Surrogate-model predictions

crystal & space group & system & theory & remark & result \\
\hline
monoclinic ZrO2 & P21/c & Fe on Zr's site next to Si on Zr's site & ML-estimated hybrid DFT (HSE06) & - & binding energy of the complex for Fe$_{\mathrm{Zr}}^{+1}$ + Si$_{\mathrm{Zr}}^{+1}$ → (Fe$_{\mathrm{Zr}}$-Si$_{\mathrm{Zr}}$)$^{+2}$ (positive = bound) 0.16 eV \\
ferroelectric orthorhombic HfO$_2$ & - & Sc$_{\mathrm{Hf}}$-N$_{\mathrm{i}}$ associate & surrogate hybrid DFT (HSE06) & shallow levels aren't counted & ε(−1/0) − E$_v$ 2.83 eV \\